# Surrogate-model predictions for real and hypothetical materials (not calculations)

ML-r2SCAN with HSE06's shift gives melt-quenched amorphous HfSiInOxNy (Hf:Si:In = 48:48:4, O:N = 50:50) (remark: a learned potential made the glass; this method failed a lab check) a predicted Tauc gap of 3.77 eV.